Machine-learning estimates, not calculations

## FeAl₆ (111) deposited on ZrRu (110)
ML-predicted r2SCAN+rVV10 results
ideal work of separation: 3.7 J/m^2

## PtSi (101) deposited on HfRu (100)
ML-predicted r2SCAN+rVV10 results
ideal work of separation: 4.4 J/m^2

## Ca(111) on LiYF4(101) (scheelite structure)
ML-predicted r2SCAN+rVV10 results
remark: this method failed a lab check: a work of adhesion's change between two substrates
ideal work of separation: 0.6 J/m^2

## Pm-3m MgAg(110) on Cmcm ZrSi(010)
ML-predicted r2SCAN+rVV10 results
ideal work of separation: 2.1 J/m^2

## MgS (100) deposited on Cu₂HgGeS₄ (110)
ML-predicted r2SCAN+rVV10 results
ideal work of separation: 0.4 J/m^2

## K₂Te (111) deposited on polar orthorhombic ZrO₂ (210)
ML-predicted r2SCAN+rVV10 results
ideal work of separation: 0.8 J/m^2

## W₂C (010) deposited on ScAlN₂ (010) [wurtzite (10-10)]
ML-predicted r2SCAN+rVV10 results
remark: this method failed a lab check: work of separation
ideal work of separation: 3 J/m^2

## I4/mcm V5Si3(110) on C2/m MgV2O6(10-1)
ML-predicted r2SCAN+rVV10 results
remark: this method failed a lab check: work of separation
ideal work of separation: 2.8 J/m^2